The ML-estimated linear expansion coefficient of Ba0.01Co1.99O3 is usually quoted as 1.1 10⁻⁶/K.
RT ML-estimated volume per atom V₀ of TlNbO4: 11.7 Å³
Cr<sub>9</sub>SiSb<sub>3</sub>O<sub>23</sub> displays an ML-estimated band gap of 3.02 eV.
hexagonal Ni<sub>2.9</sub>Au<sub>0.1</sub>Ge [P6<sub>3</sub>/mmc] has an ML-estimated lattice parameter a of 5.27 angstroms at room temperature.